Machine-learning estimates, not calculations

[surrogate r²SCAN+rVV10] Pm-3m ScF3(110) on Pnma LaInO3(001): W_sep = 1.75 J m⁻²
[surrogate r²SCAN+rVV10] cubic Ge(110) on top of cubic Lu2Ti2O7(110): W_sep = 0.83 J m⁻²
[surrogate r²SCAN+rVV10] tetragonal Nb3Si2(110) on top of orthorhombic Zr3AlN(001): W_sep = 3.74 J m⁻²
[surrogate r²SCAN+rVV10] hexagonal NbAu2(10-11) on top of tetragonal Zr3Te(110): W_sep = 3.75 J m⁻²
[surrogate r²SCAN+rVV10] F-43m ZnTe(100) on I41/a SrMoO4(001): W_sep = 0.39 J m⁻²
[surrogate r²SCAN+rVV10] hexagonal MoTe2(0001) on top of orthorhombic OsP2(010): W_sep = 0.45 J m⁻²
[surrogate r²SCAN+rVV10] tetragonal Mo2B(101) on top of AlB2-type YSi2(10-10): W_sep = 4.19 J m⁻²
[surrogate r²SCAN+rVV10] trigonal Sc2C(01-11) on top of trigonal TiTe2(0001): W_sep = 1.32 J m⁻²
[surrogate r²SCAN+rVV10] F-43m TiPtSn(110) on Pnma LaCrO3(100): W_sep = 2.34 J m⁻²
[surrogate r²SCAN+rVV10] tetragonal MoO2(100) on top of tetragonal Cr5B3(101): W_sep = 3.17 J m⁻²
[surrogate r²SCAN+rVV10] R-3c AlF3(10-14) on Pnma ScAlO3(100): W_sep = 2.67 J m⁻²
[surrogate r²SCAN+rVV10] R3m Sb2TeSe2(0001) on Cmcm TlI(010): W_sep = 0.31 J m⁻²